InAs/ZnxMg1−xSe (x = 0.5625) heterojunction on In0.875Ga0.125As(001) by ML-HSE06+SOC (remark: this method failed a lab check) => ΔEv (InAs relative to Zn0.5625Mg0.4375Se) 1.07 eV
InxGa1−xSb (x = 0.5625)/In0.8125Ga0.1875As0.3125P0.6875 heterojunction on CdTe(110) by ML-HSE06+SOC (remark: this method failed a lab check) => ΔEv (In0.5625Ga0.4375Sb relative to In0.8125Ga0.1875As0.3125P0.6875) 0.43 eV
CdS1−xSex (x = 0.625)/In0.0625Al0.3125Ga0.625As0.125Sb0.875 heterojunction on InP(001) by ML-HSE06+SOC (remark: this method failed a lab check) => ΔEv (CdS0.375Se0.625 relative to In0.0625Al0.3125Ga0.625As0.125Sb0.875) -1.60 eV
AlxGa1−xAs (x = 0.6875)/GaAs1−xSbx (x = 0.125) heterojunction on InAs(001) by ML-HSE06+SOC (remark: this method failed a lab check) => ΔEv (Al0.6875Ga0.3125As relative to GaAs0.875Sb0.125) -0.43 eV